Estimated by a model fitted to DFT

compound & symmetry & case & functional & result \\
\hline
Si2N2O & - & diffusing S interstitials carrying total charge +2, orthorhombic & estimated r2SCAN & migration barrier 0.92 eV \\
NiSi2 & - & Zn on Si moving with a neighbouring V_Si, fluorite-type & surrogate r2SCAN & rate-limiting migration barrier 1.75 eV \\
Ga2O3 & - & +3 state of Nb(i), β-phase & ML-estimated r2SCAN & migration enthalpy 1.23 eV \\
HfZrO4 & - & Cr(i) [0], ordered ferroelectric & estimated HSE06 & long-range migration barrier 1.71 eV \\
bcc Ta & - & S_Ta–V_Ta pair & ML-predicted r2SCAN & rate-limiting migration barrier 1.02 eV \\
Al & Fm-3m & Cd substituting Al and migrating via a Al vacancy, fcc & estimated r2SCAN & hopping barrier for long-range diffusion 0.77 eV \\
ZrO2 & P42/nmc & Be migration by the vacancy mechanism, tetragonal, on Zr's site, paired with a vacancy of Zr, charge -6 & ML-HSE06 & migration barrier 2.41 eV \\
Ge & Fd-3m & C interstitial in charge state -2, diamond-cubic & ML-r2SCAN & kinetic barrier to long-range diffusion 0.62 eV \\
AlAs & F-43m & interstitial barium diffusion, zinc-blende, charge +2 & ML-r2SCAN & migration enthalpy 1.47 eV \\
SiC & P63mc & S atom at an interstitial site, q = -2, 4H & ML-estimated HSE06 & migration enthalpy 1.77 eV \\
NiSi & Pnma & N migration by the vacancy mechanism, orthorhombic, on Si's site, paired with a vacancy of Si & ML-estimated r2SCAN & diffusion barrier 1.71 eV \\
CaF2 & - & Pd atom at an interstitial site with charge 0, fluorite-type & estimated HSE06 & rate-limiting migration barrier 0.86 eV \\
rhombohedral LiTaO3 & - & interstitially diffusing Br carrying total charge -1 & estimated HSE06 & migration energy 1.11 eV \\
cuprite Cu2O & - & migration of the vanadium interstitial, +4 charge state & ML-estimated r2SCAN & migration barrier 0.82 eV \\
CdTe & - & +2 state of W_int, zinc-blende & ML-HSE06 & migration barrier 1.13 eV \\
YF3 & Pnma & migration of interstitial La, orthorhombic, charge +3 & ML-r2SCAN & energy barrier for diffusion (excluding formation) 2.02 eV \\